Rough figures, taken from calculations and perturbed at random.

When Te (10-10) [P3_121]/Li3TaO4 (001) [C2/c] is treated with approximate r2SCAN+rVV10 with HSE06 band edges, the conduction-band edge of Te above that of Li3TaO4 is -3.82 eV.
Within approximate r2SCAN+rVV10 with HSE06 band edges, the conduction-band edge of BN above that of AlSb for F-43m BN(110) on F-43m AlSb(110) comes to 1.6 eV.
For Al2O3 (100) [C2/m]/LaLuO3 (100) [Pnma], the approximate r2SCAN+rVV10 with HSE06 band edges conduction-band edge of Al2O3 above that of LaLuO3 is -0.01 eV.
For Cu3AsS4 (110) [Pmn2_1]/AgCu2PS4 (110) [Pmn2_1], we find the approximate r2SCAN+rVV10 with HSE06 band edges conduction-band edge of Cu3AsS4 above that of AgCu2PS4 to be -1.17 eV.
The conduction-band edge of Sb2S3 above that of AlInP2 obtained with approximate r2SCAN+rVV10 with HSE06 band edges for Sb2S3 (100) [Pnma]/AlInP2 (100) [P-4m2] [zincblende (110)] is -0.5 eV.
The approximate r2SCAN+rVV10 with HSE06 band edges data give the conduction-band edge of Ba2NF above that of CaF2 for R-3m Ba2NF(0001) on Fm-3m CaF2(111) as -0.80 eV.
Going by approximate r2SCAN+rVV10 with HSE06 band edges, the conduction-band edge of Ca2Si above that of ZrS3 for Ca2Si (011) [Pnma]/ZrS3 (001) [P2_1/m] should be about 0.20 eV.
Estimated conduction-band edge of YSF above that of Bi2Se3 for P63/mmc YSF(0001) on R-3m Bi2Se3(0001) (approximate r2SCAN+rVV10 with HSE06 band edges): about 2.6 eV.
Evaluating the conduction-band edge of ZnGa2O4 above that of SrZrO3 for ZnGa2O4 (100) [Fd-3m]/SrZrO3 (010) [Pnma] with approximate r2SCAN+rVV10 with HSE06 band edges gives -2.32 eV.
System: CdCN2 (01-12) [R-3m]/Cu2ZnSnS4 (100) [I-4]; functional: approximate r2SCAN+rVV10 with HSE06 band edges; conduction-band edge of CdCN2 above that of Cu2ZnSnS4: about 1.19 eV.
With exchange and correlation described by approximate r2SCAN+rVV10 with HSE06 band edges, the conduction-band edge of ScAuSn above that of Ba2ZnAs2 for ScAuSn (110) [F-43m]/Ba2ZnAs2 (010) [Ibam] is about 0.25 eV.
In this work, the conduction-band edge of TiO2 above that of MgTe for TiO2 (100) [P4_2/mnm]/MgTe (10-10) [P6_3mc] at the approximate r2SCAN+rVV10 with HSE06 band edges level is about -1.9 eV.
